1. La2Cu3Sn in R-3m: ML-r2SCAN interband imaginary permittivity ε″ at 0.75 eV 48.8
2. Sr15Ga4Ge3B12As8 in R-3: ML-r2SCAN+rVV10 conduction-band effective mass along c 1.35 mₑ
3. Al3VNiTe8 in I4mm: ML-r2SCAN+rVV10 density of states at the Fermi energy 0.244 per eV per atom
4. FeBO(AsO4) in P21: ML-r2SCAN+U phonon free energy F_ph(50 K) 91.0 meV/atom
5. Lu3Co9Sn3Ni2 in P-62m: ML-r2SCAN interband imaginary permittivity ε″ at 3 eV 13.2
6. CaYScNbO6 in Pc: ML-r2SCAN mass density 4.93 g cm⁻³
7. C10H14Cl4CoN4 in C2/c: ML-r2SCAN+rVV10 shifted to the HSE06 gap predicted absorption onset energy minus bandgap 0.121 eV
8. Sr2NiZn3Ge4 in P-4m2: ML-r2SCAN position of the lowest plasmon resonance 13.7 eV